Neural-network predictions for materials that may not exist (not first-principles results)

compound  symmetry  system  theory  remark  result
non-crystalline Si–Al–O–N (35.2 at.% Si, 1.1 at.% Al, 47.2 at.% O and 16.6 at.% N)  -  -  ML-r2SCAN with HSE06's shift  a learned potential made the glass; this method failed a lab check  predicted E_Tauc 5.7 eV
InxAl1−xAs (x = 0.8125)–Al0.6875Ga0.3125As0.5625P0.4375 heterointerface grown on InP(001)  -  -  ML-HSE06+SOC  this method failed a lab check  VBO (In0.8125Al0.1875As relative to Al0.6875Ga0.3125As0.5625P0.4375) 0.3 eV
(110)-oriented cubic Hf3Ni3As4 surface  I-43d, cubic  from the bulk band edges  ML-HSE06  -  ionisation energy 5.1 eV
a-HfO2–crystalline V3NbC4 interface  -  -  ML-r²SCAN  a learned potential made the glass  unrelaxed work of separation 1.3 J/m2
orthorhombic Ba2Tb6Si3S3O14  Pbcm, orthorhombic  -  ML-r²SCAN  -  average electron effective mass 1.7 m_e
Ca6Y2Fe4O15  P2/c  -  ML-r2SCAN+U  without LO-TO splitting  top zone-centre optical mode 744 1/cm
NiBa(NH2)F3  Cmc21  (111) surface  ML-r²SCAN  -  surface energy γ 0.4 J/m2
triclinic Al4TlSbTe4Se4  P-1, triclinic  -  ML-HSE06, on the structure from r2SCAN+rVV10  -  HSE06 electronic dielectric constant 7.0
Cu(111) on LaOBr(001) (matlockite structure)  -  -  ML-r2SCAN+rVV10 with HSE06 band edges  -  Ec − EF at the interface 1.5 eV
(111)-oriented orthorhombic TiCu3Ga surface  Cmcm, orthorhombic  -  ML-r²SCAN  -  vacuum work function 4.3 eV
monoclinic Ba6Mg19Si4  C2/m, monoclinic  -  ML-r²SCAN  -  compression modulus 31 GPa
hexagonal GdTa7O19  P-6c2, hexagonal  -  ML-r²SCAN  without LO-TO splitting  top zone-centre optical mode 962 1/cm